Learned estimates of DFT results for known or invented materials (not simulated directly)

With ML-r2SCAN with HSE06 band edges, we obtain for As on the S site (As(S)) in trigonal Na4Mg(SCN)6 [P-31c] (remark: further charges may be stable) a transition level above valence band (0/-1) of 2.50 eV.
Calculations on an Ir(111)/CrB-structured YSi(010) stack with ML-r2SCAN+rVV10 (remark: this method failed a lab check) yield a work of separation of 3.58 J/m².
Calculations on TiSi2 on H-terminated diamond(110) with ML-r2SCAN with HSE06 band edges (remark: this method failed a lab check) yield an electron barrier of 4.91 eV.
With an ML model of the study of a defect (r2SCAN, against HSE06's band edges), we obtain for Nb on the Si site (Nb(Si)) in hexagonal silicon carbide [P63mc] (remark: further charges may be stable) a defect's formation energy in mid-gap, under the growth that favours it of 3.47 eV.
With ML-r2SCAN+rVV10 with HSE06 band edges, we obtain for a Na(110)/rock salt-structured LiF(001) stack an electron barrier of 4.65 eV.
Calculations on rhombohedral B6P(10-11) contacted by cubic PrMg2(110) with ML-r2SCAN+rVV10 with HSE06 band edges (remark: this method failed a lab check; 4f levels left out) yield an electron barrier of 1.18 eV.
Calculations on a-Hf-Zr-O-N (cation ratio Hf:Zr = 56:44, N/(N+O) = 0.12) with ML-r2SCAN with HSE06's shift (remark: a learned potential made the glass; this method failed a lab check) yield an estimated Tauc gap of 4.02 eV.
With ML-r2SCAN, we obtain for trigonal AuYCu2Ge2 [P-3m1] an energy of formation of -0.39 eV/atom.
With ML-r2SCAN, we obtain for rhombohedral La3Rh4 [R-3] a plasma energy in r2SCAN of 2.24 eV.
Calculations on cubic TiTaSi2 [Fm-3m] with ML-r2SCAN yield a plasma frequency of 6.13 eV.
Calculations on triclinic Cs16Zn7Sn8Te30Se(110) surface [P-1] with ML-r2SCAN yield an ionization energy of 4.23 eV.
With ML-r2SCAN, we obtain for rhombohedral NaZn2ScO4 [R-3m] a shear modulus of 60 GPa.
Calculations on Al2AsTe [P-3m1] with ML-HSE06 yield an estimated band gap of 1.28 eV.
With ML-r2SCAN, we obtain for C4MoRh5 [Pmmm] an estimated band gap of 0.00 eV.
Calculations on single-layer SnSe on a TaSe2 electrode with ML-r2SCAN+rVV10 with HSE06 band edges (remark: this method failed a lab check) yield an electron barrier of 1.57 eV.
With ML-r2SCAN, we obtain for monoclinic Tl4SrTe3(201) surface [C2/c] an ionization energy of 4.27 eV.